Approximate values from a learned model for real and hypothetical materials.

ML-r2SCAN+rVV10 gives Ga2VNb2S6 [R32] a bulk modulus of elasticity of 29 GPa.